Estimates for ideal, clean interfaces

Within ML-estimated r2SCAN+rVV10, C2 Ni5Ge3(110) on Pm-3n Nb3Te(100) is found to have a work of separation of 3.7 J m⁻².

Within ML-estimated r2SCAN+rVV10, Pnma Ir2Si(001) on top of Fd-3m ZrMo2(110) is found to have a work of separation of 5.3 J m⁻².

Within ML-estimated r2SCAN+rVV10, P63/mmc Os(0001) on top of F-43m InAs(110) (remark: this method failed a lab check: work of separation) is found to have a work of separation of 2.4 J m⁻².

Within ML-estimated r2SCAN+rVV10, Fm-3m Co2MnGa(110) on top of Fm-3m RbF(100) (remark: this method failed a lab check: work of separation) is found to have a work of separation of 0.5 J m⁻².

Within ML-estimated r2SCAN+rVV10, Pm-3m HoTl(100) on top of P-31m Ta2N(0001) is found to have a work of separation of 3.7 J m⁻².

the Ta(110)/Si3N4(0001) (β-silicon nitride type) interface was studied in ML-estimated r2SCAN+rVV10 (remark: this method failed its lab check), where its work of separation equals 3.6 J m⁻².

Within ML-estimated r2SCAN+rVV10, R-3m RbLaS2(10-14) on top of R-3m RbSmSe2(10-14) is found to have a work of separation of 0.9 J m⁻².

R-3m B13C2(01-12) on top of P63/mmc PtSn(10-10) was studied in ML-estimated r2SCAN+rVV10, where its work of separation equals 2.6 J m⁻².

Fm-3m YH2(111) on Fd-3m LaRh2(111) was studied in ML-estimated r2SCAN+rVV10, where its work of separation equals 1.8 J m⁻².

P42/mnm MoO2(101) on top of I4/mcm Mo2B(211) was studied in ML-estimated r2SCAN+rVV10, where its work of separation equals 3.5 J m⁻².

Within ML-estimated r2SCAN+rVV10, F-43m NbFeSb(110) on top of Pm-3m BaSnO3(100) is found to have a work of separation of 2.3 J m⁻².

P63/mmc AlTi4N3(0001) on top of P21/c Ca3WO6(10-1) was studied in ML-estimated r2SCAN+rVV10 (remark: this method failed a lab check: work of separation), where its work of separation equals 2.9 J m⁻².